{"compound": "melt-quenched amorphous Hf-Al-Ti-O (cation ratio Hf:Al:Ti = 74:22:4)", "method": "ML-r²SCAN with HSE06's shift", "remark": "a learned potential made the glass; this method failed a lab check", "estimated Eg (Tauc) [eV]": 4.6}
{"compound": "CuInSi2AsP3", "space_group": "P1, #1", "method": "ML-r²SCANh", "static dielectric constant κ": 12}
{"compound": "amorphous B28Cr7Fe59Mo6 alloy", "method": "ML-DFT (r2SCAN)", "remark": "a learned potential made the glass", "formation energy per atom (E_form) [eV/atom]": 0.0}
{"compound": "NiVSbO6", "space_group": "P-31c, #163", "system": "for T = 300 K", "method": "ML-r²SCAN+U", "lattice thermal conductivity κ_pure of isotopically pure material [W/m-K]": 6}